# Neural-network predictions for possibly hypothetical materials (not simulated directly)

compound	space group	theory	maximum ωLO(Γ) [1/cm]
Cs3Sc2Br9	#194	ML-r2SCAN+U+rVV10	318
LiScW2O8	#13	ML-DFT (r2SCAN)	943
Ba2YAg5S6	#12	ML-DFT (r2SCAN)	326
K2PbO3	P63/mcm	ML-DFT (r2SCAN)	497
Sr6ZnNiO8	P4/mbm	ML-r2SCAN+U	620
LaOF	#61	ML-DFT (r2SCAN)	534
Cs2SrF4	I4/mmm	ML-DFT (r2SCAN)	406
Na2SrW2O8	#2	ML-DFT (r2SCAN)	966